Approximate values: calculated results with some random noise added.

Note on niobium on the zirconium site complexed with fluorine on the oxygen site in monoclinic zirconium(IV) oxide (P2$_1$/c): relative energy of the most stable configuration found at 3.75 Å separation (q = +2, closest pair set to zero) with approximate DFT-r2SCAN is -0.21 eV.
The approximate DFT-r2SCAN data give the relative energy of the most stable configuration found at 4.56 Å separation (q = -1, closest pair set to zero) for an oxygen–lanthanum divacancy in rhombohedral lanthanum aluminium oxide as 0.16 eV.
In this work, the relative energy of the most stable configuration found at 3.73 Å separation (q = 0, closest pair set to zero) for tin on the gallium site complexed with carbon on the nitrogen site in alpha-gallium mononitride at the approximate DFT-r2SCAN level is about 0.42 eV.
The approximate DFT-r2SCAN value of the relative energy of the most stable configuration found at 4.52 Å separation (q = 0, closest pair set to zero) for substitutional phosphorus complexed with substitutional aluminum in c-elemental silicon is 0.42 eV.
Going by approximate DFT-r2SCAN, the relative energy of the most stable configuration found at 4.21 Å separation (q = +3, closest pair set to zero) for titanium on the magnesium site complexed with aluminum on the magnesium site in rock-salt magnesium monoxide should be about 0.07 eV.
For the relative energy of the most stable configuration found at 4.61 Å separation (q = +1, closest pair set to zero) of a sulfur vacancy defect complexed with rhenium on the molybdenum site in molybdenite (moly disulfide) (P6$_3$/mmc), approximate DFT-r2SCAN yields about 0.21 eV.
Approximate DFT-r2SCAN | Ga on Zn's site next to Mg on Zn's site in InGaZnO4 (P2/m, an ordered alloy) | relative energy of the most stable configuration found at 4.68 Å separation (q = +1, closest pair set to zero) | 0.04 eV
The approximate DFT-r2SCAN relative energy of the most stable configuration found at 4.36 Å separation (q = -2, closest pair set to zero) for magnesium on the silicon site complexed with germanium on the silicon site in 4H-carborundum is 0.1 eV.
System: Ga on Ge's site next to Si on Ge's site in diamond-cubic Ge (Fd-3m); functional: approximate DFT-r2SCAN; relative energy of the most stable configuration found at 5.68 Å separation (q = -1, closest pair set to zero): about -0.1 eV.
